ML estimates for materials that may not exist (not first-principles results).

Calculations on a Cr4 Sm1 Sn4(100) slab [No. 86] with ML-DFT (r2SCAN) yield a surface energy γ of 0.95 J/m².